A fitted model's guesses for materials that may not exist

At the ML-r2SCAN+rVV10 shifted to the HSE06 gap level, orthorhombic Bi(TeO3)I in Pnma shows an optical anisotropy Δn in the long-wavelength limit of 0.149.
According to ML-r2SCAN shifted to the HSE06 gap+SOC, monoclinic RbKNa2I4 in P2/m has an optical anisotropy Δn in the long-wavelength limit of 0.0052.
At the ML-r2SCAN+rVV10 shifted to the HSE06 gap level, monoclinic K3NaCe2I12 in C2/m shows an optical anisotropy Δn in the long-wavelength limit of 0.056.
At the ML-r2SCAN+U shifted to the HSE06 gap level, monoclinic PbB2S4O16 in P21/c shows an optical anisotropy Δn in the long-wavelength limit of 0.0114.
According to ML-r2SCAN+U+rVV10 shifted to the HSE06 gap, triclinic Mn2PbF15 in P1 has an optical anisotropy Δn in the long-wavelength limit of 0.167.
According to ML-r2SCAN+U shifted to the HSE06 gap, triclinic Ca2Mo3O8 in P-1 has an optical anisotropy Δn in the long-wavelength limit of 0.31.
According to ML-r2SCAN+rVV10 shifted to the HSE06 gap, orthorhombic TeOF2 in Pnna has an optical anisotropy Δn in the long-wavelength limit of 0.105.
At the ML-r2SCAN+rVV10 shifted to the HSE06 gap level, orthorhombic Rb2MoSe4 in Pnma shows an optical anisotropy Δn in the long-wavelength limit of 0.059.
At the ML-r2SCAN shifted to the HSE06 gap level, tetragonal CaSnCrO6 in P42nm shows an optical anisotropy Δn in the long-wavelength limit of 0.065.
According to ML-r2SCAN+rVV10 shifted to the HSE06 gap, triclinic C8H10BrPO in P-1 has an optical anisotropy Δn in the long-wavelength limit of 0.188.
At the ML-r2SCAN shifted to the HSE06 gap level, orthorhombic CaY2F8 in Fmm2 shows an optical anisotropy Δn in the long-wavelength limit of 0.0138.
According to ML-r2SCAN shifted to the HSE06 gap, monoclinic MgAlO(AsO4) in C2/c has an optical anisotropy Δn in the long-wavelength limit of 0.055.
At the ML-r2SCAN shifted to the HSE06 gap level, trigonal BeInAlF6 in P312 shows an optical anisotropy Δn in the long-wavelength limit of 0.0091.
At the ML-r2SCAN shifted to the HSE06 gap level, CeBeAl2N4 in Cmcm shows an optical anisotropy Δn in the long-wavelength limit of 0.136.
At the ML-r2SCAN shifted to the HSE06 gap level, CsK3(NO3)4 in R32 shows an optical anisotropy Δn in the long-wavelength limit of 0.185.
At the ML-r2SCAN+rVV10 shifted to the HSE06 gap level, (C12H14N2)Br2 in Pnnm shows an optical anisotropy Δn in the long-wavelength limit of 0.31.
According to ML-r2SCAN+U shifted to the HSE06 gap, triclinic V2(AmO4)(Am2O7) in P-1 has an optical anisotropy Δn in the long-wavelength limit of 0.243.
At the ML-r2SCAN shifted to the HSE06 gap level, tetragonal Ba2CuSi2O7 in P-421m shows an optical anisotropy Δn in the long-wavelength limit of 0.036.
At the ML-r2SCAN shifted to the HSE06 gap level, trigonal Na2SrMg(PO4)2 in P-3 shows an optical anisotropy Δn in the long-wavelength limit of 0.0073.
At the ML-r2SCAN+U shifted to the HSE06 gap level, tetragonal HgCaF4 in I41md shows an optical anisotropy Δn in the long-wavelength limit of 0.0224.
According to ML-r2SCAN shifted to the HSE06 gap, tetragonal Sm3(LuO3)Se3 in P42/mcm has an optical anisotropy Δn in the long-wavelength limit of 0.109.
According to ML-r2SCAN shifted to the HSE06 gap, triclinic In4Nb2O11 in P-1 has an optical anisotropy Δn in the long-wavelength limit of 0.076.
According to ML-r2SCAN shifted to the HSE06 gap+SOC, monoclinic Te2GeS4 in P21/c has an optical anisotropy Δn in the long-wavelength limit of 0.60.
According to ML-r2SCAN shifted to the HSE06 gap, Zn4AsNI2 in I-4 has an optical anisotropy Δn in the long-wavelength limit of 0.047.
At the ML-r2SCAN+rVV10 shifted to the HSE06 gap level, triclinic C11H15N5O2 in P-1 shows an optical anisotropy Δn in the long-wavelength limit of 0.36.
According to ML-r2SCAN shifted to the HSE06 gap, monoclinic SrY2Si2O8 in Cc has an optical anisotropy Δn in the long-wavelength limit of 0.0195.
According to ML-r2SCAN+rVV10 shifted to the HSE06 gap, triclinic C30H32N6RhO4P2S4 in P-1 has an optical anisotropy Δn in the long-wavelength limit of 0.36.
At the ML-r2SCAN+rVV10 shifted to the HSE06 gap level, O10H7ClN4 in P-1 shows an optical anisotropy Δn in the long-wavelength limit of 0.171.
At the ML-r2SCAN+U+rVV10 shifted to the HSE06 gap level, TiOF in Pmmn shows an optical anisotropy Δn in the long-wavelength limit of 0.204.
According to ML-r2SCAN+rVV10 shifted to the HSE06 gap, monoclinic CsNaTl2Cl4 in P2/m has an optical anisotropy Δn in the long-wavelength limit of 0.0187.
According to ML-r2SCAN shifted to the HSE06 gap+SOC, CaBi2(O2)(PO4)2 in Fdd2 has an optical anisotropy Δn in the long-wavelength limit of 0.076.
According to ML-r2SCAN shifted to the HSE06 gap, rhombohedral MgIn2ZrO6 in R3 has an optical anisotropy Δn in the long-wavelength limit of 0.057.